Machine-learning estimates, not calculations

When a Cl–Sc defect pair (Cl_C–Sc_C) in cubic diamond (carbon) is calculated with ML-estimated HSE06 hybrid DFT, the pair binding energy for (Cl_C-Sc_C)′′ formed from Cl_C′ + Sc_C′ (> 0 is attractive) is 2.06 eV. When diffusion of Sc-site La via Sc vacancies in scandium(III) oxide (Ia-3) (bixbyite, q = -3) is calculated with estimated HSE06 hybrid DFT, the migration barrier is 2.83 eV. When Al on Ga's site next to a vacancy of As in zinc-blende GaAs (F-43m) is calculated with ML-estimated HSE06 hybrid DFT (remark: shallow levels aren't counted), the transition level ε(+1/-1) measured from the VBM is 0.83 eV. We ran estimated HSE06 hybrid DFT on a Be–Sr defect pair (Be_Si–Sr_C) in 4H-carborundum (P63mc) and found that its pair binding energy for (Be_Si-Sr_C)′′ formed from Be_Si′′ + Sr_C× (> 0 is attractive) is 1.98 eV. We ran ML-estimated HSE06 hybrid DFT on an Y–vacancy defect pair (Y_Si–V_Si) in low quartz (silicon(IV) oxide) (remark: shallow levels aren't counted) and found that its transition level ε(-2/-3) measured from the VBM is 6.2 eV. We ran ML-estimated HSE06 hybrid DFT on a H–Na defect pair (H_i–Na_i) in hexagonal lanthanum(III) oxide (P-3m1) and found that its pair binding energy for (H_i-Na_i)× formed from H_i′ + Na_i• (> 0 is attractive) is 0.31 eV. We ran ML-HSE06 hybrid DFT on an As–Mg defect pair (As_N–Mg_Al) in wurtzite aluminium nitride and found that its pair binding energy for n-type limit, EF = Ec (> 0 is attractive) is -0.12 eV. When an In–Sn defect pair (In_Al–Sn_Al) in sapphire (aluminium oxide) is calculated with surrogate HSE06 hybrid DFT, the pair binding energy for p-type limit, EF = Ev (> 0 is attractive) is -0.18 eV. When a S–vacancy defect pair (S_N–V_O) in disilicon dinitride oxide (Cmc21) is calculated with surrogate HSE06 hybrid DFT, the pair binding energy for EF = Ev + Eg/2 (> 0 is attractive) is 0.34 eV. When Mg on Ti's site next to Sr on Ti's site in rutile TiO2 (P42/mnm) is calculated with ML-estimated HSE06 hybrid DFT, the pair binding energy for (Mg_Ti-Sr_Ti)′′′′ formed from Mg_Ti′′ + Sr_Ti′′ (> 0 is attractive) is -0.21 eV. When a C–Mo defect pair (C_F–Mo_Ca) in alpha-calcium difluoride is calculated with ML-HSE06 hybrid DFT, the pair binding energy for (C_F-Mo_Ca)••• formed from C_F• + Mo_Ca•• (> 0 is attractive) is 1.06 eV. When an Al–Mn defect pair (Al_W–Mn_W) in 2H-tungsten(IV) sulfide (P63/mmc) is calculated with estimated HSE06 hybrid DFT, the pair binding energy for neutral defects (> 0 is attractive) is 0.9 eV. We ran ML-predicted HSE06 hybrid DFT on a P–Sn defect pair (P_O–Sn_Hf) in monoclinic hafnium dioxide (P21/c) and found that its pair binding energy for Fermi level at the host's own trapped hole's level (> 0 is attractive) is 0.03 eV. When an As–Ta defect pair (As_Zr–Ta_Zr) in monoclinic zirconium oxide is calculated with ML-estimated HSE06 hybrid DFT (remark: shallow levels aren't counted), the transition level ε(-2/-3) measured from the VBM is 5.06 eV. We ran surrogate HSE06 hybrid DFT on Ca on Si's site next to interstitial C in diamond cubic Si (Fd-3m) and found that its pair binding energy for (Ca_Si-C_i)′ formed from Ca_Si′ + C_i× (> 0 is attractive) is 1.51 eV. We ran ML-HSE06 hybrid DFT on a Ca–Fe defect pair (Ca_Sn–Fe_Sn) in rutile tin(IV) oxide (P42/mnm) and found that its pair binding energy for (Ca_Sn-Fe_Sn)• formed from Ca_Sn× + Fe_Sn• (> 0 is attractive) is 0.97 eV.